Machine-learning estimates, not calculations

Within surrogate HSE06, Ti at the Hf position adjacent to interstitial K in HfO2 [Pca21] is found to have a pair binding energy (Ti(Hf)^2- + K(i)^+ -> (Ti(Hf)–K(i))^-, positive = bound) of 0.96 eV.

Lu at the Al position adjacent to Si at the Al position in AlN was studied in surrogate HSE06, where its pair binding energy (Lu(Al)^0 + Si(Al)^+ -> (Lu(Al)–Si(Al))^+, positive = bound) equals 0.09 eV.

Within estimated HSE06, Ni at the Si position adjacent to Sc at the Si position in 4H-CSi is found to have a pair binding energy (Ni(Si)^0 + Sc(Si)^0 -> (Ni(Si)–Sc(Si))^0, positive = bound) of 0.51 eV.

Within estimated HSE06, P on Al's site next to Sn on Al's site in alpha-Al2O3 [R-3c] is found to have a pair binding energy (P(Al)^4- + Sn(Al)^- -> (P(Al)–Sn(Al))^5-, positive = bound) of 0.37 eV.